1. hexagonal radium beryllium phosphide RaBeP (space group No. 187): ML-r²SCAN+rVV10 (remark: without LO-TO splitting) ω_max(Γ) 526 1/cm
2. a-Si–Y–Sc–O–N (21.2 at.% Si, 13.2 at.% Y, 5.6 at.% Sc, 38.4 at.% O and 21.6 at.% N): ML-HSE06 (remark: a learned potential made the glass) predicted bandgap with tail states 4.31 eV
3. a-BC (atomic ratio B:C = 17:83, 2.901 g/cc): ML-r²SCAN+rVV10 (remark: a learned potential made the glass) formation energy E_f 0.57 eV per atom
4. Cu2BeGeS4 (space group I-42m), S vacancy: ML-HSE06 (remark: further charges may be stable) ε(0/-1) − Ev 1.22 eV